PbGe2NbO7 (C2), at 300 K by ML-DFT-r2SCAN -> lattice thermal conductivity without isotope scattering 1.67 W/(m·K)
CuAlSeS (Cc), at 300 K by ML-DFT-r2SCAN -> lattice thermal conductivity without isotope scattering 5.8 W/(m·K)